Estimates, from a fitted model

Columns: ML-estimated melting point [K]; ML-estimated Young's modulus E [GPa]; ML-estimated Debye temperature [K]; ML-estimated hardness [GPa]; ML-estimated polycrystalline bulk modulus [gigapascals]
cadmium calcium fluoride (Cd0.76Ca0.24F2) | 1300, 88, 340, 1.90, 94
Sb2Ge3F12 | 520, 26.9, 210, 2.22, 18.5
rubidium calcium chloride (Pm-3m) | 1100, 32.8, 240, 0.433, 25.1
samarium iron silicide (SmFe10Si2) | 1600, 187, 420, 8.2, 136
MnInBSe4 | 1100, 49.3, 220, 2.49, 43.9
intermetallic Gd3Tl5 | 1400, 58, 150, 1.26, 57
titanium phosphide (Ti5P3) | 2200, 206, 480, 10.3, 154
magnesium indium telluride (MgIn4Te7) | 1000, 33.5, 160, 1.63, 26.9